The ML-estimated static dielectric constant of CeBa2O4 is on the order of 21.6.
The ML-estimated static dielectric constant of La1.7Y0.3O3 is on the order of 15.5.
The ML-estimated static dielectric constant of Er3Yb3Ca4P4O23 is on the order of 11.7.
The ML-estimated static dielectric constant of NbSrPO2 [Pnma] is on the order of 33.1.
The ML-estimated static dielectric constant of Hg2Rb3I2Br3 is on the order of 7.5.
The ML-estimated static dielectric constant of MgHfTa2O8 is on the order of 24.2.